Task: estimate the ML-r2SCAN+rVV10 result for C7H9ClN4O4S in P-1, #2.
Answer: elastic constant (C13) 12 GPa

Task: estimate the ML-DFT (r2SCAN) result for AuN2Zr4 in Cmcm, #63.
Answer: elastic constant (C13) 117 GPa

Q: What does ML-DFT (r2SCAN) give for La2Sn5Ge in I4mm?
A: The elastic constant (C13) is 40 GPa.

Task: estimate the ML-DFT (r2SCAN) result for Y16Cu3Ru4Pt9 in Pmm2.
Answer: elastic constant (C13) 75 GPa

Task: estimate the ML-DFT (r2SCAN) result for Sc6Al2ZnAg2 in P2/m.
Answer: elastic constant (C13) 41 GPa

Task: estimate the ML-r2SCAN and HSE06 result for IrO6SrTe in P312, #149.
Answer: elastic constant (C13) 56 GPa

Task: estimate the ML-DFT (r2SCAN) result for Ga3Hf2Zr4 in C2/m, #12.
Answer: elastic constant (C13) 65 GPa

Task: estimate the ML-DFT (r2SCAN) result for GaIrO4 in I4_1md, #109.
Answer: elastic constant (C13) 173 GPa

Q: What does ML-DFT (r2SCAN) give for Cr2Pd3SnTi2 in P-6m2, #187?
A: The elastic constant (C13) is 84 GPa.

Task: estimate the ML-DFT (r2SCAN) result for Pb3YCo8 in R3m.
Answer: elastic constant (C13) 77 GPa

Task: estimate the ML-r2SCAN+rVV10 result for B7Cu14SSb2Te21 in P-6m2, #187.
Answer: elastic constant (C13) 38 GPa

Task: estimate the ML-DFT (r2SCAN) result for AlGe3Sr in I4mm, #107.
Answer: elastic constant (C13) 33 GPa

Task: estimate the ML-r2SCAN+rVV10 result for Co3CrMn3ScTe16 in I-4, #82.
Answer: elastic constant (C13) 27 GPa

Q: What does ML-DFT (r2SCAN) give for B2GaIr2 in I4/mmm, #139?
A: The elastic constant (C13) is 166 GPa.

Task: estimate the ML-DFT (r2SCAN) result for Ni3Pt2Zr2 in R3m, #160.
Answer: elastic constant (C13) 132 GPa

Task: estimate the ML-DFT (r2SCAN) result for Ge4P3 in C222, #21.
Answer: elastic constant (C13) 29 GPa

Q: What does ML-DFT (r2SCAN) give for Y5TiZn4 in P4/mmm?
A: The elastic constant (C13) is 47 GPa.

Q: What does ML-r2SCAN+rVV10 give for GeN2Tl2 in P-1, #2?
A: The elastic constant (C13) is 16 GPa.

Q: What does ML-DFT (r2SCAN) give for Ca4N4Sn in P2_1, #4?
A: The elastic constant (C13) is 54 GPa.

Task: estimate the ML-DFT (r2SCAN) result for B6MoPd3V10 in P-6c2, #188.
Answer: elastic constant (C13) 160 GPa

Q: What does ML-DFT (r2SCAN) give for C3Fe6Ge3ReZr2 in Cmcm, #63?
A: The elastic constant (C13) is 109 GPa.

Q: What does ML-r2SCAN+rVV10 give for C7H7BrN2O3 in P-1, #2?
A: The elastic constant (C13) is 11 GPa.

Q: What does ML-DFT (r2SCAN) give for YPdPtZr in Pmmm?
A: The elastic constant (C13) is 105 GPa.

Q: What does ML-DFT (r2SCAN) give for AgRh4Zn2Zr in P4/mmm, #123?
A: The elastic constant (C13) is 158 GPa.

Q: What does ML-r2SCAN+rVV10 give for Y6Bi5S in C2/m?
A: The elastic constant (C13) is 44 GPa.

Task: estimate the ML-DFT (r2SCAN) result for AlGe7La7Zn4 in C2/m, #12.
Answer: elastic constant (C13) 38 GPa

Q: What does ML-DFT (r2SCAN) give for GaLaP in Pnma, #62?
A: The elastic constant (C13) is 45 GPa.

Q: What does ML-DFT (r2SCAN) give for B10Nb4VZr5 in Cmmm, #65?
A: The elastic constant (C13) is 121 GPa.

Q: What does ML-DFT (r2SCAN) give for Gd3Ir7Zn2 in R-3m, #166?
A: The elastic constant (C13) is 129 GPa.

Q: What does ML-DFT (r2SCAN) give for Sr3Pd2Sn4 in C2/m?
A: The elastic constant (C13) is 30 GPa.

Task: estimate the ML-DFT (r2SCAN) result for Cs2F4O2Os in I4/mmm, #139.
Answer: elastic constant (C13) 14 GPa

Task: estimate the ML-r2SCAN+U result for Na2NbO5U in Cmcm, #63.
Answer: elastic constant (C13) 58 GPa